These calculated values have been blurred a little, so none is exact.

The short answer is that the approximate HSE06 with spin–orbit coupling electron barrier from the first layer into the second for the MgSTe (Te content 43.75%)/CdSSe (Se content 93.75%) interface on a (001) Zn₀.₉₃₇₅Cd₀.₀₆₂₅Te substrate is -1.52 eV.
Note on N on B's site next to N on B's site in h-BN (P63/mmc): binding energy (positive if they attract) (N_B(+1) + N_B(+1) → N_B–N_B(+2)) with approximate PBE0 is about -1.02 eV.
In the case of substitutional Cl on the O site adjacent to a Zn-site vacancy (Cl(O)–V(Zn)) in wurtzite ZnO, the transition level above valence band (0/-1) from approximate hybrid DFT (HSE06) is about 0.53 eV.
Question: For a film of tetragonal Sn(100) on tetragonal Zr₃Te(101), what is the work of separation in approximate r2SCAN+rVV10? Answer: about 2.29 J/m².
For reference, the approximate DFT (r2SCAN) segregation energy (from the interior of Al0.25Ga0.75As) for beryllium sitting on aluminum or gallium sites where the Al₀.₂₅Ga₀.₇₅As layer meets the underlying GaAs(001) (2D concentration of 0.78×10¹⁴ atoms per cm²) is -0.03 eV.
Here the binding energy (positive if they attract) (Hf_Al(0) + Hf_Al(+1) → Hf_Al–Hf_Al(+1)) for substitutional Hf on the Al site adjacent to substitutional Hf on the Al site (Hf(Al)–Hf(Al)) in theta-Al₂O₃ is given by approximate hybrid DFT (HSE06) as about 0.4 eV.
The approximate r2SCAN with HSE06 band edges hole barrier for Si(001) contacted by YSi, with Au segregated at the interface (remark: this method failed its lab check) is about 1.0 eV.
Note on the interface of In0.25Ga0.75As on GaAs(001): valence band offset (In0.25Ga0.75As less GaAs) with approximate hybrid DFT (HSE06) is about 0.1 eV.
Next is silicon in gold at 750 K, where approximate DFT (r2SCAN) puts the segregation energy at the deepest site at -0.87 eV.
This section concerns 6H-SiC(0001) contacted by Nb₃Ir (remark: this method failed its lab check), whose hole barrier in approximate r2SCAN with HSE06 band edges is about 2.42 eV.
With approximate hybrid DFT (HSE06), the binding energy (positive if they attract) (between neutral defects) for substitutional Sc on the Hf site adjacent to a H interstitial (Sc(Hf)–Hᵢ) in monoclinic HfO₂ is about 5.2 eV.
For reference, the approximate DFT (r2SCAN) lowest energy found relative to the nearest pair (charge -2, 4.78 Å apart) for substitutional C on the As site adjacent to substitutional Si on the As site (C(As)–Si(As)) in cubic BAs is about 0.0 eV.
For a system consisting of substitutional Mg on the Hf site adjacent to substitutional S on the O site (Mg(Hf)–S(O)) in monoclinic HfO₂ (#14), the approximate hybrid DFT (HSE06) binding energy (positive if they attract) (between neutral defects) is about 3.63 eV.
If approximate r2SCAN (VASP, relaxed, spin orbit: False) is used for Sb for Ge in the film (site 1, with 3 Ti, 1 Ge and 3 Si as neighbours) at a contact of amorphous Ti0.50(Si,Ge)0.50 on Si0.5Ge0.5, sample 21, the resulting shift of the electron barrier is 0.01 eV.
According to approximate hybrid DFT (HSE06), the transition level below conduction band (+5/+4) for substitutional N on the O site adjacent to substitutional Y on the La site (N(O)–Y(La)) in hexagonal La₂O₃ (remark: the host may rearrange around N_O–Y_La(+5); N_O–Y_La(+5) may not be converged; the host may rearrange around N_O–Y_La(+4)) equals about 4.23 eV.
